Values estimated by a neural network for real and hypothetical materials (not calculations):

compound  space group  case  theory  ionisation energy [eV]
AgCe2Na3Se6(201)  C2/m, monoclinic  from the bulk band edges  ML-r²SCAN+rVV10  5.09
Tc6Rb4S13(100)  C2/c, monoclinic  from the bulk band edges  ML-r²SCAN+rVV10  3.50
Ca4Ru3VO14  C2  (102) surface, from the bulk band edges  ML-DFT-r2SCAN  5.84
Ba3(PO4)2  R-3m  (12-38) surface, from the bulk band edges  ML-DFT-HSE06  6.71